Surrogate-model predictions

RhSi(110) on a GeF2(011) substrate was studied in ML-estimated r2SCAN+rVV10 (remark: this method failed a lab check: work of separation), where its ideal work of separation (W_sep) equals 0.5 J/m^2. Re(10-10) on a Ni2Si(101) substrate was studied in ML-estimated r2SCAN+rVV10, where its ideal work of separation (W_sep) equals 4.8 J/m^2. PtIn2(111) on a LaOF(101) substrate was studied in ML-estimated r2SCAN+rVV10 (remark: this method failed a lab check: work of separation), where its ideal work of separation (W_sep) equals 0.7 J/m^2. Within ML-estimated r2SCAN+rVV10, Bi3Se4(0001) on a Ti5Si3(0001) substrate is found to have an ideal work of separation (W_sep) of 3 J/m^2. Pb(001) on CaTiO3(100) (orthorhombic perovskite structure) was studied in ML-estimated r2SCAN+rVV10 (remark: this method failed a lab check: a work of adhesion's change between two substrates), where its separation work equals 0.4 J/m^2. Within ML-estimated r2SCAN+rVV10, MoP(10-11) on a NbRu(111) substrate is found to have an ideal work of separation (W_sep) of 4.3 J/m^2. hexagonal C(0001) on a CuSe2(101) substrate was studied in ML-estimated r2SCAN+rVV10, where its ideal work of separation (W_sep) equals 0.3 J/m^2. MoP(10-10) on a SiO2(100) (I-42d) substrate was studied in ML-estimated r2SCAN+rVV10 (remark: this method failed a lab check: work of separation), where its ideal work of separation (W_sep) equals 1.4 J/m^2.